Approximate values: calculated results with some random noise added.

The entry for a cubic Li₂Te (110)/ferroelectric orthorhombic HfO₂ (110) heterostructure records the approximate r2SCAN+rVV10 with HSE06 band edges valence band offset (Li₂Te relative to HfO₂) as 3.11 eV.
The grain-boundary segregation free energy ΔG_seg obtained with approximate r2SCAN meta-GGA for the Cu host with Ni solute at T = 400 K is about -0.22 eV.
Approximate HSE06 with spin–orbit coupling puts the change in electron barrier height (ΔΦB,n) for P for Si in the film (site 1, with 6 Ti and 2 Si as neighbours) at a contact of amorphous Ti0.50Si0.50 on Si, sample 11 at -0.14 eV.
Here the unrelaxed work of separation W_sep for the 1L Bi₂Se₃/Sb (0001) interface is given by approximate r2SCAN+rVV10 as about 0.48 J/m^2.
The value we adopt for the approximate HSE06 hybrid DFT metastable Ec − ε(0/+1) of C on O's site next to Sr on Hf's site in HfZrO4 (Pc, an ordered alloy) is 2.62 eV.
Method: approximate r2SCAN meta-GGA; property: valence band offset (GaAs relative to Ge); structure: the GaAs-on-Ge(001) heterojunction; value: -0.69 eV.
